Estimates, from a fitted model

# ML-estimated specific electrical resistance [μΩ-cm]; ML-estimated formation energy [eV/at.]
Pd2Si2Sm = 29, -0.95
Ba-Sn-V compound BaSn3V (Pbcm) = 170, -0.42
Zr4Cu2O (Fd-3m) = 150, -0.98
C4HfNbVZr = 110, -0.83
Ga-Cu-Pd compound Ga3CuPd2 = 21, -0.50
Ca-Zn-Bi compound CaZnBi = 110, -0.57
Ni-Pb compound NiPb3 = 50, 0.01
CrAs2 = 160, -0.22
V2Fe = 47, -0.12
scandium gold silicide (ScAu2Si2) = 29, -0.46
gadolinium aluminum silicide (GdAl1.59Si0.41) = 80, -0.64
AuB2Rh5 = 35, -0.25
EuGe3Au = 55, -0.48
B2CCo2Sm = 54, -0.47
Cr-Pd compound Cr0.94Pd0.06 = 56, 0.09
CuGePt = 62, -0.30
NiO2 (P42/mnm) = 70, -0.77
Hf-Co-In compound Hf2Co2In = 63, -0.42
La-Fe-Cu-Sn compound La3Fe2Cu3Sn8 = 75, -0.43
CeP2Ru2 = 120, -1.08
niobium palladium germanide (Nb3Pd23Ge11) = 110, -0.53